{"compound": "tetragonal EuSmV2O8", "space_group": "I-4m2", "method": "ML-HSE", "remark": "4f levels left out", "estimated band gap [eV]": 3.42}
{"compound": "tetragonal Cs2Ba6Co4Sn2O21", "space_group": "P-4", "method": "ML-GW (G₀W₀@r²SCAN)", "estimated band gap [eV]": 1.93}